Surrogate-model predictions

a rhombohedral LiPb(10-11)/chalcopyrite CaGeN2(001) junction was studied in ML-r2SCAN+rVV10 (remark: this method failed a lab check: work of separation), where its work of separation equals 1.5 J/m².
Within ML-r2SCAN+rVV10, P21/c Pt5Se4(001) on R-3m KPrTe2(10-14) (remark: this method failed a lab check: work of separation) is found to have a work of separation of 0.8 J/m².
a trigonal platinum disulfide (0001)/orthorhombic V2MoO8(010) junction was studied in ML-r2SCAN+rVV10, where its work of separation equals 0.3 J/m².
Within ML-r2SCAN+rVV10, a rhombohedral nickel subsulfide (10-11)/B2 TbMg(110) junction is found to have a work of separation of 2.7 J/m².
a bcc lithium(110)/cubic yttrium monoselenide (100) junction was studied in ML-r2SCAN+rVV10, where its work of separation equals 0.7 J/m².
a rhombohedral B13C2(0001)/rhombohedral ferric oxide (01-12) junction was studied in ML-r2SCAN+rVV10 (remark: this method failed a lab check: work of separation), where its work of separation equals 3.8 J/m².
Within ML-r2SCAN+rVV10, Pm-3m HfIr3(100) on I4/mmm Rb2HgO2(110) (remark: this method failed a lab check: work of separation) is found to have a work of separation of 2.2 J/m².
an AlB2-type ytterbium disilicide (11-20)/orthorhombic Nb3B4(001) junction was studied in ML-r2SCAN+rVV10, where its work of separation equals 3.2 J/m².